About these data: all values are estimated by a machine-learned model of the named method and are neither calculated nor measured. Some random noise has been added.

System: the Fe_i defect sitting between the W film and the Si(110) surface (remark: an idealized interface); functional: ML-r2SCAN; interface segregation energy: -2.2 eV.
For the TaB2/Si(100) heterointerface hosting a substitutional germanium atom (remark: an idealized interface), the ML-r2SCAN dopant segregation energy is about 0.19 eV.
In ML-r2SCAN, the segregation energy associated with the boron interstitial at an interface site in the La2Ni3 (relaxed from COD 1540869)/Si(100) stack (remark: an idealized interface) is about -3.8 eV.
The short answer is that the ML-r2SCAN segregation energy per atom (most stable interface position minus a position inside the semiconductor) for substitutional indium on the Si site located at the SiGe(110)/Co boundary (remark: an idealized interface) is -0.3 eV.
Q: What is the ML-r2SCAN segregation energy (negative when the best interface site is more stable than a site inside the semiconductor) for the Ga_Si substitutional defect located at the Si(111)/Mo3Si boundary (remark: an idealized interface)? A: about -0.5 eV.
For the NiSi2/Ge(110) heterointerface hosting the Nb_i defect (remark: an idealized interface), the ML-r2SCAN solute segregation energy (energy with the dopant at its preferred interface site less that with it in the semiconductor) is about -3.6 eV.
With the ML-r2SCAN functional, the segregation energy (dopant energy at the best interface site minus that inside the semiconductor) for an extra palladium atom between lattice sites at an interface site in the amorphous Y0.9Hf0.1O1.55/SiGe3(001) stack (remark: an idealized interface; a learned potential made the glass) works out to -0.4 eV.
The interface segregation energy (lowest-energy interface site minus semiconductor bulk site) for an interface between Zr2Si and Si(111) containing a single aluminum interstitial (remark: an idealized interface), according to ML-r2SCAN, is -1.9 eV.
For a system consisting of an extra cobalt atom between lattice sites where CrGe meets Si(111) (remark: an idealized interface), the ML-r2SCAN segregation energy (dopant energy at the best interface site minus that inside the semiconductor) is -2.2 eV.
The ML-r2SCAN number for the interface segregation energy of one nitrogen atom in place of a host Si atom in the interfacial region of amorphous Ti0.8B0.2O1.63N0.18/SiGe(100) (remark: an idealized interface; a learned potential made the glass) is -1.9 eV.
Modelling the Fe3Si (D03)/SiGe(110) interface with the tungsten interstitial (remark: an idealized interface) with ML-r2SCAN, one finds that the best-site segregation energy (interface minus semiconductor interior) is -3.6 eV.
ML-r2SCAN puts the interfacial dopant segregation energy for a single fluorine interstitial placed at the Zr5Ge3-on-Si(111) interface (remark: an idealized interface) at -1.7 eV.
This section concerns zinc occupying one Si site at the Pd3B/Si(100) interface (remark: an idealized interface), whose dopant segregation energy (positive if the dopant prefers the semiconductor interior to every interface site) in ML-r2SCAN is about -2.11 eV.
We report the ML-r2SCAN solute segregation energy (energy with the dopant at its preferred interface site less that with it in the semiconductor) for interstitial boron at the interface between Sn and Ge(111) (remark: an idealized interface) as -1.91 eV.
